Rough figures, taken from calculations and perturbed at random.

With exchange and correlation described by approximate HSE06, the charge-state transition level (-/3-) referenced to the VBM for a Hf vacancy complexed with a H interstitial defect in orthorhombic HfO₂ (Pca2₁, no. 29) is about 1.41 eV.
For BN on InSe, the conduction band step from the bottom layer to the top layer expected from approximate r²SCAN+rVV10 with HSE06 band edges is 2.9 eV.
The approximate HSE06 Eb for (Ge_La–V_O)′ from Ge_La′ + V_O× (> 0 is attractive) for a Ge-for-La substitution complexed with an O vacancy in hexagonal La₂O₃ is about 0.73 eV.
Entry for Rh Σ7(123) GB + F_i (site 1): approximate r²SCAN (VASP, on a learned potential's structure, cutoff ev: 450, mesh ang: 32, semicore: True) segregation energy per defect = about -1.62 eV.
Within approximate PBE0, the charge-state transition level (3+/+) referenced to the VBM for a F-for-O substitution complexed with an O vacancy in zincite (ZnO) comes to 1.33 eV.
The approximate HSE06 prediction for the metastable charge-state transition level (0/-) under the CBM of interstitial O in HfO2 (Pca21) is 3.08 eV.
Based on approximate r²SCAN+rVV10, the work of separation (WoS) for a film of SrO₂(001) (I4/mmm) on MoTe₂(0001) (P6₃/mmc) is estimated at about 0.8 J m-2.
Going by approximate HSE06, the ΔEm for 3D migration for the N–vacancy pair moving on the O sublattice in rock-salt MgO (1- charge state) should be about 5.36 eV.
With exchange and correlation described by approximate HSE06, the solute energy within In₀.₂₅Ga₀.₇₅As referenced to that within GaAs for the In₀.₂₅Ga₀.₇₅As/GaAs(001) heterojunction with an interfacial P_As defect (1.56 × 10¹⁴ atoms per square centimeter) is about -0.01 eV.
Method: approximate r²SCAN+rVV10 with HSE06 band edges; property: valence band step from the top layer to the bottom layer; structure: ZrSeS on antimonene (remark: unreliable, as it has next to no gap; this method failed a lab check: barrier for holes); value: 1.5 eV.
The entry for H migration by the interstitial mechanism in ZrO2 (P21/c, monoclinic, charge -1) records the approximate r²SCAN upper bound on the 3D migration barrier as 1.6 eV.
The formation energy ΔEf per vacancy obtained with approximate r²SCAN for the Cu–vacancy pair moving on the Pt sublattice in fcc Pt is about 0.7 eV.
For a system consisting of Sb₂Se₃(100) (Pnma) on BaTiO₃(11-20) (R3m), the approximate r²SCAN+rVV10 with HSE06 band edges valence band step from the substrate to the film is about 1.0 eV.
The approximate r²SCAN+rVV10 with HSE06 band edges valence band step from the top layer to the bottom layer for the LaOCl/CdBr₂ vdW heterojunction (remark: this method failed a lab check: barrier for holes) is 0.0 eV.
System: a Σ27(115) grain boundary in Co with Si for its tight atom; functional: approximate r²SCAN; segregation energy per defect: -0.13 eV.
